Formula & Space group & Case & Theory & Remark & Result \\
\hline
Ti4GaGe7 & I-4m2 & - & ML-r²SCAN & - & shear modulus 88 GPa \\
Cs$_4$Th$_2$Hg$_2$CBr$_5$ & P2$_1$/m & - & ML-HSE & - & estimated band gap 0.0 eV \\
BaS$_2$ & C2/c & S-site Cl & ML-r²SCAN+rVV10 with HSE06 band edges & further charges may be stable & transition level above valence band (0/-1) 1.5 eV \\
WN in contact with 6H-SiC (000$\bar{1}$) & - & - & ML-r²SCAN with HSE06 band edges & this method failed a lab check & electron barrier 1.1 eV \\
Yb$_2$SiS & P4/mbm & - & ML-r²SCAN & - & estimated band gap 0.0 eV \\
V$_2$H in contact with GaAs (110) & - & - & ML-r²SCAN with HSE06 band edges & this method failed a lab check & electron barrier 0.5 eV \\
trirutile ZnTa$_2$O$_6$ & - & - & ML-r²SCAN & - & mean lattice thermal conductivity with one isotope of each element at 300 K by the Boltzmann equation in r2SCAN 4 W/(m K) \\
KAcSiS4 & P21/m & - & ML-HSE & - & electronic permittivity 4.2 \\
a-Sn$_{32.1}$Na$_{2.4}$O$_{65.5}$ & - & - & ML-r²SCAN with HSE06's shift & a learned potential made the glass; this method failed a lab check & estimated Tauc gap 2.2 eV \\
(01$\bar{1}$5)-oriented NaSn$_4$As$_3$ surface & R$\bar{3}$m & - & ML-GGA-PBEsol & - & surface energy 0.4 J/m2 \\
(01$\bar{1}$5)-oriented Ru$_3$S$_5$F$_2$ surface & R$\bar{3}$ & - & ML-r²SCAN+rVV10 & - & surface energy 1.1 J/m2 \\
Y$_2$Ga$_5$B$_4$ & C2/m & - & ML-r²SCAN & - & plasma frequency 4.0 eV \\
Y$_2$PdAl$_3$ & P6$_3$/mmc & - & ML-r²SCAN & - & formation energy -0.7 eV/atom \\
InAs/Al$_{0.875}$Ga$_{0.125}$As$_{0.1875}$Sb$_{0.8125}$ on a (001) InAs substrate & - & - & ML-HSE06 with spin–orbit coupling & this method failed a lab check & electron barrier from the first layer into the second 1.3 eV \\
MoNi$_3$ in contact with AlGaN$_2$ (0001) & - & - & ML-r²SCAN & - & interface energy 2.1 J/m² \\
Zn(0001) on TiSi2(001) (C49 structure) & - & - & ML-r²SCAN+rVV10 & this method failed a lab check & work of separation 1.7 J/m² \\
SiC & P3m1 & Al on Si's site & ML-r²SCAN with HSE06 band edges & further charges may be stable & transition level above valence band (0/-1) 0.4 eV \\
a-Hf$_{0.6}$Ge$_{0.4}$O$_2$/InP & - & - & ML-r²SCAN with hybrid band edges & a learned potential made the glass; this method failed a lab check & electron barrier 2.3 eV \\
amorphous Al46Si22B21Ti11 oxide & - & - & ML-r²SCAN & a learned potential made the glass & static dielectric constant 6.8 \\
(011)-oriented HfTi$_5$Ga$_6$ surface & Immm & - & ML-r²SCAN+rVV10 & - & work function 4.1 eV \\
YCrGa$_7$Au$_7$F$_{64}$ & P1 & F vacancy & ML-r²SCAN with HSE06 band edges & further charges may be stable & transition level above valence band (0/-1) 3.2 eV \\
AgZn$_5$ & P$\bar{6}$2m & - & ML-r²SCAN & - & shear modulus 52 GPa \\
KAl$_3$SnP$_4$ & R3m & - & ML-r²SCAN+rVV10 & - & mean electron effective mass 0.4 m_e \\
(21$\bar{3}$2)-oriented Mn$_4$CoZnN$_2$ surface & P$\bar{6}$m2 & - & ML-r²SCAN & - & work function 4.1 eV \\